# Approximate values from a learned model for materials that may not exist (not simulated directly)

[ML-r2SCAN] amorphous Si73H18Sc9 at 2.160 g/cm³ (remark: a learned potential made the glass): εs = 15.3